These calculated values have been blurred a little, so none is exact

1. bixbyite In2O3, interstitial F adjacent to a single F interstitial: approximate HSE06 (remark: F_i–F_i(0) can rearrange into a lower defect; F_i–F_i can rearrange into a lower defect; F_i can rearrange into a lower defect) neutral complex dissociation energy 0.45 eV
2. zinc-blende SiGe, complex of a vacant Si site and interstitial H, an ordered alloy: approximate HSE06 binding energy (attraction positive) for v_Si(-1) + H_i(-1) → v_Si–H_i(-2) 1.38 eV
3. wurtzite GaN (P63mc), Be substituting for Ga next to a Ga vacancy: approximate HSE06 (remark: Be_Ga–v_Ga(0) can rearrange into a lower defect; Be_Ga–v_Ga can rearrange into a lower defect) neutral complex dissociation energy 1 eV
4. sinoite (Si2N2O), nearest-neighbor pair of a hydrogen atom at an interstitial site and a vacancy on the silicon site: approximate HSE06 (remark: v_Si–H_i(-3) may not be converged) -2/-3 level below the conduction band minimum 3.47 eV
5. α-Al2O3, Ga on the Al site beside a C_O substitution: approximate HSE06 (remark: C_O–Ga_Al(+6) may not be converged; C_O(+6) may not be converged) binding energy (positive if they attract) (C_O(+6) + Ga_Al(0) → C_O–Ga_Al(+6)) -0.16 eV
6. m-ZrO2, La_Zr-Ta_Zr pair: approximate HSE06 binding energy for La_Zr(0) + Ta_Zr(+1) → La_Zr–Ta_Zr(+1) -0.32 eV
7. CaF2 (Fm-3m), hydrogen migration by the interstitial mechanism, fluorite-type, charge -1: approximate HSE06 hopping barrier for long-range diffusion (in all three dimensions) 0.4 eV
8. 2H-WSe2 (P63/mmc), 1NN complex of one N atom in place of a host Se atom with Ta substituting for W: approximate HSE06 Fermi-level-dependent binding energy at the conduction band's bottom -0.5 eV
9. rutile TiO2, complex of aluminum replacing a titanium atom and gallium substituting for titanium: approximate HSE06 (remark: sensitive to the host's soft mode) binding energy in the neutral charge state 1.01 eV
10. C (Fd-3m), complex of B substituting for C and Sn replacing a C atom: approximate HSE06 reaction energy gain for B_C(-1) + Sn_C(0) + 2 h⁺ → B_C–Sn_C(+1) 2.91 eV
11. hexagonal La2O3, Al_La-Zr_La complex: approximate HSE06 (remark: the host may rearrange around Al_La–Zr_La(+2)) thermodynamic charge transition level (+2/+1) from the valence band 0.57 eV
12. bixbyite Sc2O3, nearest-neighbor pair of a Sc vacancy and Al in place of one Sc atom: approximate HSE06 0/-3 level, VBM-referenced 1.88 eV
13. zinc-blende GaAs (F-43m), nearest-neighbor pair of substitutional zinc on the gallium sublattice and oxygen replacing an arsenic atom: approximate HSE06 (remark: the host may rearrange around O_As–Zn_Ga(-2); at or just beyond a band edge in HSE06) transition level above valence band (0/-2) 1.17 eV
14. 4H-SiC, complex of a Mg_Si substitution and S on the C site: approximate HSE06 fixed-charge binding energy for Mg_Si(-1) + S_C(+2) → Mg_Si–S_C(+1) 1.79 eV
15. bixbyite Y2O3, Hf on Y's site next to N on O's site: approximate HSE06 thermodynamic +3/+1 level above the valence band 1.91 eV
16. rutile GeO2, 1NN complex of a single Al atom replacing Ge with N at a site normally held by O: approximate HSE06 (remark: Al_Ge–N_O(+3) has rearranged away from the named sites; the host may rearrange around N_O(+4)) binding energy associated with Al_Ge(-1) + N_O(+4) → Al_Ge–N_O(+3) 3.08 eV
17. fcc Ni, Cu substituting Ni and migrating via a Ni vacancy: approximate r2SCAN hopping barrier for long-range diffusion (in all three dimensions) 1.25 eV
18. zinc-blende InP, first-neighbour pair formed by the H interstitial and a single S atom replacing P: approximate HSE06 binding energy (positive if they attract) (S_P(+1) + H_i(+1) → S_P–H_i(+2)) -0.41 eV
19. Si-I, Cr at an interstitial site and substitutional B on the Si site on neighbouring sites: approximate HSE06 position of the +1/0 level above the VBM 0.41 eV
20. ZnSe, S_i^0, zinc-blende: approximate r2SCAN migration enthalpy (in all three dimensions) 0.08 eV
21. diamond-cubic Ge, complex of a germanium vacancy and a H_i interstitial: approximate HSE06 binding energy for v_Ge(-1) + H_i(-1) → v_Ge–H_i(-2) 1.82 eV
22. β-Ga2O3, -3 state of Sc_Ga bound to a nearest-neighbour Ga vacancy: approximate HSE06 (remark: r2SCAN's barrier changed by -0.47 eV from the smaller supercell to the larger, so it may not be converged in the cell's size) migration barrier (along [0 1 0]) 1.8 eV
23. HfZrO4 (Pc), O monovacancy and a vacant O site side by side, an ordered alloy: approximate HSE06 binding energy when E_F lies at the conduction band's bottom 0.62 eV
24. β-Si3N4, extra, interstitial oxygen atom beside a C_Si substitution: approximate HSE06 (remark: C_Si–O_i(-4) can rearrange into a lower defect; some electrons of C_Si–O_i(-4) may be the host's own; C_Si–O_i(-4) may not be converged; C_Si–O_i can rearrange into a lower defect; the host may rearrange around O_i(-2)) fixed-charge binding energy (q = -4) -0.97 eV